Formula & Symmetry & Functional & Result \\
\hline
ScNi$_4$Pt & F-43m, #216 & ML-r²SCAN & r2SCAN plasma frequency 3.52 eV \\
La$_5$Pb$_3$P & P6$_3$/mcm, #193 & ML-r²SCAN & plasma frequency ω$_p$ 0.54 eV \\
ScPd$_9$Si$_2$ & P4/mmm, #123 & ML-r²SCAN & plasma frequency ω$_p$ 3.15 eV \\
Ca$_5$Cu$_3$SnRh$_2$ & Pbcn, #60 & ML-r²SCAN & plasma frequency ω$_p$ 2.47 eV \\
Y$_2$Pd$_3$Al$_5$ & Cmc2$_1$, #36 & ML-r²SCAN & plasma frequency ω$_p$ 3.36 eV \\
VFeCoSc & F-43m, #216 & ML-r²SCAN & plasma frequency ω$_p$ 3.99 eV \\
ZrIr$_3$Al$_2$ & P4/mmm, #123 & ML-r²SCAN & plasma frequency ω$_p$ 5.78 eV \\
LaPdAl$_3$ & P-3, #147 & ML-r²SCAN & plasma frequency ω$_p$ 3.64 eV \\
Nd2NiSb4 & P-4m2 & ML-r2SCAN+rVV10 & plasma frequency ω$_p$ 4.15 eV \\
Ag$_5$SbTe$_5$ & C2/m, #12 & ML-r²SCAN & plasma frequency ω$_p$ 3.74 eV \\
Ni6RhGe & C2/m & ML-r²SCAN & plasma frequency ω$_p$ 4.12 eV \\
FeAgAl$_2$ & P4/nmm, #129 & ML-r²SCAN & plasma frequency ω$_p$ 4.43 eV \\
Ca2YSb & P4mm & ML-r²SCAN & plasma frequency ω$_p$ 1.89 eV \\
Ti3Zn2Co & P4/mmm & ML-r²SCAN & plasma frequency ω$_p$ 2.66 eV \\
Pt$_3$Bi$_4$ & R-3m, #166 & ML-r2SCAN, from the Fermi surface & directionally averaged Drude plasma energy 5.72 eV \\
CaTiNi$_5$ & P4/mmm, #123 & ML-r²SCAN & plasma frequency ω$_p$ 3.26 eV \\